Output of a DFT surrogate (not calculations)

crystal & space group & functional & result \\
\hline
monoclinic Y$_7$TbS$_8$F$_8$ & C2/m, monoclinic & ML-r2SCAN & hole density-of-states effective mass 1.89 m_0 \\
monoclinic Cu$_2$BaTe$_3$ & P2$_1$/m, monoclinic & ML-r2SCAN & reflectance dip wavelength 493 nm \\
Sr3FeSi2O8 & P21/c & ML-r2SCAN+U & paramagnetic Curie–Weiss temperature -4 K \\
trigonal YGdCs$_2$Se$_4$ & P$\bar{3}$m1, trigonal & ML-r2SCAN+rVV10 & energy of the next same-spin conduction band above the lowest conduction band 0.02 eV \\
monoclinic SnLi$_2$Te$_2$Se & P2$_1$, monoclinic & ML-r2SCAN+rVV10 & C44 10.8 GPa \\
tetragonal UGeS & I4/mmm, tetragonal & ML-r2SCAN & electronic density of states at the Fermi level N(E$_F$) 0.79 per eV per atom \\
Pb(001) on Hf-ended HfB2(0001) (aluminium diboride structure) & - & ML-r2SCAN+rVV10 & vertical distance across the interface 2.52 Å \\
hexagonal FeYP & P$\bar{6}$2m, hexagonal & ML-r2SCAN & ε$_2$^inter(1.25 eV) 19.4 \\